Sb(0001) on a Ta-terminated Ta<sub>2</sub>B(001) (CuAl2 type) substrate was studied in ML-r²SCAN+rVV10 (remark: this method failed a lab check), where its work of separation equals 2.2 J/m².

Within ML-r2SCAN meta-GGA, the neutral point defect V<sub>Se</sub> in Ca<sub>2</sub>Se<sub>4</sub>Ti (space group P2<sub>1</sub>/c, #14) (Se-rich growth conditions) is found to have a formation energy of 3.5 eV.